A fitted model's guesses for known or invented materials.

ML-r²SCAN with HSE06's shift run on melt-quenched amorphous lanthanum silicon zirconium oxide (La0.65Si0.26Zr0.09O1.675) (remark: a learned potential made the glass; this method failed a lab check) finished: estimated Tauc gap = 5.5 eV
ML-r²SCAN with HSE06's shift run on amorphous In31Se41Te28 (remark: a learned potential made the glass; this method failed a lab check) finished: estimated Tauc gap = 1.0 eV
ML-r²SCAN with HSE06's shift run on amorphous Al45La39Y10Ti6 oxide (remark: a learned potential made the glass; this method failed a lab check) finished: estimated Tauc gap = 4.9 eV
ML-r²SCAN with HSE06's shift run on melt-quenched amorphous BiPON (38.7 at.% Bi, 3.4 at.% P, 41.2 at.% O and 16.8 at.% N) (remark: a learned potential made the glass; this method failed a lab check) finished: estimated Tauc gap = 2.5 eV